Machine-learning estimates, not calculations

formula, system, method, defect-pair binding energy for Al_Ga(0) + Cl_i(-1) → Al_Ga–Cl_i(-1) [eV]
β-Ga2O3, 1NN complex of one Al atom in place of a host Ga atom with Cl at an interstitial site, ML-estimated HSE06, 0.24